Machine-learning estimates for materials that may not exist:

Calculations on SnRuGe3 in Imm2 with ML-r²SCAN yield a max. plasma freq. of 3.73 eV. Calculations on Dy3Ga8Sn3RuPt7 in Immm with ML-r²SCAN yield a max. plasma freq. of 4.71 eV. Calculations on YAgPdRuRh in Pmm2 with ML-r²SCAN yield a max. plasma freq. of 5.13 eV. With ML-r²SCAN, we obtain for Y3AlV2CrRh5 in P21/m a max. plasma freq. of 2.48 eV. With ML-r²SCAN, we obtain for CaYNbMg in Amm2 a max. plasma freq. of 2.76 eV. Calculations on Hf3TaCu3Pb in I4/mmm with ML-r²SCAN yield a max. plasma freq. of 3.69 eV. With ML-r²SCAN, we obtain for Pt5S4 in P21/c a max. plasma freq. of 3.47 eV. With ML-r²SCAN, we obtain for Pd5S2 in C2/c a max. plasma freq. of 2.81 eV. With ML-r²SCAN, we obtain for Y8AgIn3 in P63mc a max. plasma freq. of 1.46 eV. With ML-r²SCAN, we obtain for ScTi2Co3 in P-3m1 a max. plasma freq. of 3.90 eV. Calculations on NdAlSb in P63/mmc with ML-r²SCAN yield a max. plasma freq. of 4.18 eV. With ML-r2SCAN+rVV10, we obtain for UGe3Te6 in P-62m a max. plasma freq. of 1.33 eV. Calculations on Y6GeP2Ga3 in C2/m with ML-r²SCAN yield a max. plasma freq. of 2.97 eV. With ML-r²SCAN, we obtain for SrZr2Be2CuPt2 in Cmmm a max. plasma freq. of 4.10 eV. With ML-r²SCAN, we obtain for Tb4HfAl15 in R-3m a max. plasma freq. of 4.11 eV. With ML-r2SCAN+rVV10, we obtain for Ca2Ce3BiAs5 in P4/mbm a max. plasma freq. of 1.79 eV. Calculations on Ti17CrO3 in R3m with ML-r²SCAN yield a max. plasma freq. of 1.58 eV. Calculations on ScPd5Sn2 in P4/mmm with ML-r²SCAN yield a max. plasma freq. of 5.01 eV. Calculations on LaNbSn2 in Pmma with ML-r²SCAN yield a max. plasma freq. of 3.14 eV. With ML-r²SCAN, we obtain for Ti2GaRh in P4/mmm a max. plasma freq. of 4.74 eV. With ML-r2SCAN+rVV10, we obtain for Rb2Mo3P3 in P-6m2 a max. plasma freq. of 2.27 eV. Calculations on PdAuSb3 in Pm with ML-r²SCAN yield a max. plasma freq. of 5.82 eV. Calculations on Ca6RhBi2 in P-62m with ML-r2SCAN+rVV10 yield a max. plasma freq. of 2.05 eV. With ML-r²SCAN, we obtain for SiFeAs in P-62m a max. plasma freq. of 2.31 eV.